# Neural-network predictions for materials that may not exist

Within ML-r²SCAN and r²SCAN+rVV10, FrTlS (Pnma) is found to have a static dielectric constant κ of 11.7.